Surrogate-model predictions

compound, theory, remark, separation work [J/m2]
R-3m PtCoO2(0001) on P63/mmc Mo2GaC(0001), estimated r2SCAN+rVV10, -, 6.86
Nb5B6(010) on ZrS(001), estimated r2SCAN+rVV10, -, 2.55
Ni3P(110) on Ag2BaS2(10-11), estimated r2SCAN+rVV10, this method failed a lab check: work of separation, 1.05
Cu2SnTe3(121) on TiAl3(112), estimated r2SCAN+rVV10, -, 1.48
ErMg(100) on Sm2O2Se(01-11), estimated r2SCAN+rVV10, this method failed a lab check: work of separation, 2.49
MoC(10-10) on ScAuSn(100), estimated r2SCAN+rVV10, this method failed a lab check: work of separation, 2.48
ThN(100) on Ga4GeO8(20-1), estimated r2SCAN+rVV10, this method failed a lab check: work of separation, 1.58
Pnma Pt2Ge3(100) on P4/mbm Nb3Si2(110), estimated r2SCAN+rVV10, -, 3.95